Estimated by a model fitted to DFT

When YB$_4$ (001) (P4/mbm)/Y$_2$Ge$_2$O$_7$ (001) (P4$_3$2$_1$2) is calculated with surrogate r2SCAN+rVV10 (remark: this method failed a lab check: work of separation), the W$_{sep}$ is 2.53 J m⁻².
We ran surrogate r2SCAN+rVV10 on Os (10-11) (P6$_3$/mmc)/TaN (10-11) (P-62m) and found that its W$_{sep}$ is 4.52 J m⁻².
We ran surrogate r2SCAN+rVV10 on FeAs$_2$ (101) (Pnnm)/PrOI (001) (P4/nmm) and found that its W$_{sep}$ is 0.35 J m⁻².
When PbS (110) (Fm-3m)/LaCuOSe (100) (P4/nmm) is calculated with surrogate r2SCAN+rVV10, the W$_{sep}$ is 0.72 J m⁻².